| formula | symmetry | theory | estimated Eg (with SOC) [eV] |
|---|---|---|---|
| SrAl2O(AsO4)2 | C2 | ML-r2SCAN+U | 4.44 |